crystal  symmetry  theory  ħω_p (max) [eV]
BaLaPt2Zn2  P-3m1  ML-r2SCAN  4.5
NiAsB  P21/c  ML-r2SCAN  3.6
SnRuSb  C2/m  ML-r2SCAN  3.6
Ca$_{5}$Cu$_{2}$Au  I4/mcm  ML-r2SCAN  3.1